Output of a DFT surrogate for real and hypothetical materials

## Cr4C3N (P-6m2)
ML-r2SCAN meta-GGA results
shear modulus μ: 249 GPa

## Ta (110)/CaO (001) interface
ML-r2SCAN+rVV10 with HSE06 band edges results
electron Schottky barrier: 1.22 eV

## a-Si0.78La0.22O1.89
ML-r2SCAN meta-GGA results
remark: a learned potential made the glass
ΔE_form: -3.09 eV/atom

## Ba4SrPbS6 (P1, triclinic)
ML-r2SCAN+rVV10 results
remark: without LO-TO splitting
highest optical phonon frequency at Γ: 233 cm⁻¹

## KSr2CaFeCoH11 (C2/c, monoclinic)
ML-r2SCAN meta-GGA results
CBM effective mass: 1.83 m0

## Ni (001)/Ta-terminated Ta2B (001) interface
ML-r2SCAN+rVV10 results
remark: this method failed a lab check
work of separation: 5.60 J/m2

## InNb3O9 (P21, monoclinic), (101) surface plane
ML-r2SCAN meta-GGA results
E_surf: 0.85 J/m2

## a-GeHfOxNy (Ge:Hf = 62:38, O:N = 55:45)
ML-r2SCAN+rVV10 results
remark: a learned potential made the glass
per-atom formation energy: -1.73 eV/atom

## GaN (000-1) with a ZrGe overlayer
ML-r2SCAN with HSE06 band edges results
remark: this method failed a lab check
electron Schottky barrier: 0.50 eV

## cubic InAs (110)/cubic Ca3BiN (110) interface
ML-r2SCAN+rVV10 with HSE06 band edges results
valence band offset of InAs with respect to Ca3BiN: -0.91 eV

## Sn2O3 (tin sesquioxide) (Pca21, orthorhombic)
ML-r2SCAN+rVV10 results
bulk modulus K: 49.0 GPa

## a-In0.66Si0.18Ga0.16O1.59
ML-r2SCAN meta-GGA results
remark: a learned potential made the glass
static relative permittivity εr: 13.1

## a-Ta0.39Zr0.38Ti0.23O2.195
ML-r2SCAN+rVV10 results
remark: a learned potential made the glass
E-modulus: 113 GPa

## EuAu5 (P6/mmm, hexagonal), (0001) surface plane
ML-r2SCAN meta-GGA results
E_vac − EF: 4.46 eV

## Sn (tin) (I41/amd, tetragonal), silicon dissolved at low concentration
ML-r2SCAN meta-GGA results
enthalpy of solution from the pure element: 0.95 eV

## MnZn7Fe7P2W7O35 (P-1, triclinic)
ML-r2SCAN+U results
heat of formation: -1.94 eV/atom

## Ge (100) with a Zr overlayer
ML-r2SCAN meta-GGA results
specific interface energy γi: -1.97 J/m2

## Sr8BiSb3Se2 (C2), (001) surface, from the bulk band edges
ML-HSE06 hybrid DFT results
ionisation energy: 3.30 eV

## AlZn on an amorphous HfO2 substrate
ML-r2SCAN meta-GGA results
remark: a learned potential made the glass; this method failed a lab check
gate electrode EWF: 3.49 eV

## Cs12CrIr3F28 (Immm, orthorhombic)
ML-r2SCAN meta-GGA results
estimated band gap: 0.15 eV

## AlN (10-10) with a Rh3Se8 overlayer
ML-r2SCAN meta-GGA results
specific interface energy γi: 2.21 J/m2

## LiAg3Si2O6 (C2/m, monoclinic)
ML-HSE06 hybrid DFT results
estimated band gap: 2.49 eV

## Rb2HgO2 (I4/mmm, tetragonal), (110) surface plane, from the bulk band edges
ML-r2SCAN meta-GGA results
ionisation energy: 4.14 eV

## Sr6Rh2Pd (P-31m, trigonal), (11-20) surface plane
ML-RPBE results
E_ads of CO (RPBE): -1.56 eV

## Cd (cadmium) (Im-3m, cubic), strontium dissolved at low concentration
ML-r2SCAN meta-GGA results
enthalpy of solution from the pure element: -0.84 eV

## P2Pt3Zn (R-3m)
ML-r2SCAN meta-GGA results
bulk modulus K: 172 GPa

## a-Ge0.3Sb0.07Te0.63
an ML model of a learned potential results
density (d): 5.53 g cm⁻³

## Zr2Pd on GaN(0001)
ML-r2SCAN with HSE06 band edges results
remark: this method failed a lab check
electron Schottky barrier: 0.92 eV

## BaAu3Bi (C2/m), Au and Ba on each other's sites, charge: 0
ML-r2SCAN meta-GGA results
E_f (close antisite pair): 2.06 eV

## TiNbPb2As2 (Immm)
ML-r2SCAN meta-GGA results
bulk modulus K: 75 GPa

## Ge/Si0.9375Ge0.0625 interface on Si0.25Ge0.75(001)
ML-HSE06 with spin–orbit coupling results
remark: this method failed a lab check
conduction band offset of Si0.9375Ge0.0625 with respect to Ge: -0.69 eV

## KTa0.75Nb0.25O3/Ba0.5Sr0.5HfO3 interface on KNbO3(001)
an ML model of a dielectric-dependent hybrid with spin–orbit coupling results
remark: this method failed a lab check
conduction band offset of Ba0.5Sr0.5HfO3 with respect to KTa0.75Nb0.25O3: 2.30 eV